Estimated by a model fitted to DFT

Q: What does estimated r2SCAN+rVV10 give for orthorhombic OsAs2(010)/rhombohedral LaAlO3(10-14)?
A: The work of separation (WoS) is 1 J/m2.

Q: What does estimated r2SCAN+rVV10 give for La(111) bonded to TaSi2(0001) (remark: this method has passed no lab check, and failed one on pairs that react)?
A: The interfacial cleavage energy is 3 J/m2.

Q: What does estimated r2SCAN+rVV10 give for P63/mmc Mg(10-10) on Pm-3m FeRh(110)?
A: The work of separation (WoS) is 2.45 J/m2.

Q: What does estimated r2SCAN+rVV10 give for cubic Co2MnSi(111)/trigonal MgO2H2(0001) (remark: this method failed a lab check: work of separation)?
A: The work of separation (WoS) is 0.66 J/m2.